Neural-network predictions (not first-principles results):

Y4CPb in Imma, (101) surface | an ML model of the study of adsorption in HSE06 (starting from r2SCAN's structures) | hydrogen adsorption energy calculated with the HSE06 hybrid functional: -1.29 eV
TiRhGe in Pnma, (121) surface | ML-RPBE | N adsorption energy (RPBE): -0.95 eV
LaY2As2Se in #15, (11-1) slab | ML-RPBE | H adsorption energy (RPBE): 0.38 eV
ScMn2SiIrC in #1, (001) slab | ML-r2SCAN | r²SCAN ΔE_ads(N): -1.10 eV
WCuP in #189, (10-11) slab | an ML model of the study of adsorption in HSE06 (starting from r2SCAN+rVV10's structures) | oxygen adsorption energy calculated with the HSE06 hybrid functional: -1.01 eV
Ti7B10N2 in #166, (01-12) slab | ML-RPBE | CO adsorption energy (RPBE): -1.75 eV
orthorhombic ruthenium diboride, (001) slab | ML-RPBE | CO adsorption energy (RPBE): -1.67 eV
BaYGe2 in Amm2, (001) surface | ML-RPBE | O adsorption energy (RPBE): -1.52 eV
6H-Ba3LiIr2O9, (10-10) slab | ML-RPBE | OH adsorption energy (RPBE): 0.80 eV
Ru4FeNi3 in #140, (001) slab | ML-r2SCAN | r²SCAN ΔE_ads(H): -0.68 eV
In5Bi in C2/m, (11-1) surface | ML-RPBE | H adsorption energy (RPBE): 0.59 eV
Hf4N in #64, (001) slab | an ML model of the study of adsorption in HSE06 (starting from r2SCAN's structures) | oxygen adsorption energy calculated with the HSE06 hybrid functional: -3.55 eV
Pb3Mn5V2O16 in #63, (023) slab | ML-RPBE | CO adsorption energy (RPBE): -0.27 eV
NiZnGa in #131, (210) slab | ML-r2SCAN | r2SCAN Ead(OH): -0.61 eV
Pt2Al4C5 in #166, (10-10) slab | ML-RPBE | N adsorption energy (RPBE): -0.04 eV
TcAl4 in #8, (510) slab | ML-RPBE | H adsorption energy (RPBE): -0.44 eV
TmYNi2 in P-3m1, (10-10) surface | ML-r2SCAN | r2SCAN Ead(CO): -2.55 eV
TmTa3MoS8 in #63, (111) slab | ML-RPBE | N adsorption energy (RPBE): -0.01 eV
NiCo6In3 in #11, (100) slab | ML-RPBE | CO adsorption energy (RPBE): -1.27 eV
LiCu3 in #65, (021) slab | an ML model of the study of adsorption in HSE06+D4 (starting from r2SCAN+rVV10's structures) | energy change on oxygen adsorption using the HSE06 hybrid functional with Grimme's D4 dispersion: -0.32 eV
ZrIn7CuGe7 in #123, (110) slab | ML-RPBE | OH adsorption energy (RPBE): -0.35 eV
Nd2Ni2In in #65, (010) slab | ML-RPBE | N adsorption energy (RPBE): -0.55 eV
CuSn3O6 in I41/amd, (100) surface | ML-RPBE | H adsorption energy (RPBE): -0.36 eV
BaPtBi in #62, (10-1) slab | an ML model of the study of adsorption in HSE06 (starting from r2SCAN's structures) | ΔE_ads(CO) at the HSE06 level: -1.31 eV